| Crystal | Symmetry | Functional | Cohesive energy with spin-orbit coupling [eV/atom] |
|---|---|---|---|
| monoclinic NiCrS$_{4}$ | P2/m, No. 10 | ML-r²SCAN+rVV10 | 4.0 |
| orthorhombic Al$_{3}$PdCu$_{3}$Rh | Pmmm, No. 47 | ML-DFT-r2SCAN | 4.5 |
| Ta2VSe6 | C2/m | ML-r²SCAN+rVV10 | 5.0 |
| rhombohedral Ni$_{6}$Nb$_{3}$Hf$_{4}$ | R-3m, No. 166 | ML-DFT-r2SCAN | 5.8 |
| monoclinic La$_{2}$SrSb$_{2}$ | C2/m, No. 12 | ML-DFT-r2SCAN | 4.1 |
| monoclinic Be$_{3}$Au$_{2}$Zr$_{2}$ | C2/m, No. 12 | ML-DFT-r2SCAN | 4.7 |
| BaIrHfAs3 | P21/m | ML-DFT-r2SCAN | 4.8 |
| hexagonal Sc$_{3}$AsN$_{2}$ | P6$_{3}$/mmc, No. 194 | ML-DFT-r2SCAN | 5.9 |
| LaHf4Ta4AgIr6 | R-3m | ML-DFT-r2SCAN | 6.9 |
| cubic Mn$_{4}$Co$_{4}$Sb$_{3}$TeRh$_{4}$ | P-43m, No. 215 | ML-DFT-r2SCAN | 4.2 |
| orthorhombic Pt$_{5}$Fe$_{2}$GaTi$_{2}$ | Imm2, No. 44 | ML-DFT-r2SCAN | 5.4 |
| monoclinic Sn$_{2}$Co$_{2}$Sc$_{2}$C | C2/m, No. 12 | ML-DFT-r2SCAN | 4.8 |
| hexagonal GaIr$_{3}$U$_{2}$ | P6$_{3}$/mmc, No. 194 | ML-DFT-r2SCAN | 6.1 |
| triclinic CdAg$_{2}$Ge$_{10}$W$_{2}$O$_{20}$ | P-1, No. 2 | ML-DFT-r2SCAN | 4.8 |
| orthorhombic ZnLa$_{2}$Si$_{5}$ | Immm, No. 71 | ML-DFT-r2SCAN | 4.4 |
| orthorhombic Ga$_{4}$IrRhSc$_{2}$ | Amm2, No. 38 | ML-DFT-r2SCAN | 4.7 |
| orthorhombic Zr$_{2}$Li$_{3}$Si$_{6}$N$_{11}$ | I222, No. 23 | ML-DFT-r2SCAN | 5.8 |
| Pd5Fe2P | Fmmm | ML-DFT-r2SCAN | 4.4 |
| orthorhombic Zn$_{2}$Ga$_{12}$Si$_{4}$Pd$_{3}$ | Cmm2, No. 35 | ML-DFT-r2SCAN | 3.3 |
| triclinic RaSiTe$_{3}$ | P-1, No. 2 | ML-r²SCAN+rVV10 | 3.5 |
| Mn3Fe3P2N2 | R-3m | ML-DFT-r2SCAN | 4.4 |
| TaPtAl | I4mm | ML-DFT-r2SCAN | 6.2 |
| orthorhombic FTa$_{3}$B$_{2}$ | Fmm2, No. 42 | ML-DFT-r2SCAN | 7.2 |
| cubic RhMnZrHf | F-43m, No. 216 | ML-DFT-r2SCAN | 5.5 |